orthorhombic LaPtSi$_2$ (space group Cmcm) by ML-DFT-r2SCAN -> lowest Drude plasma frequency 3.12 eV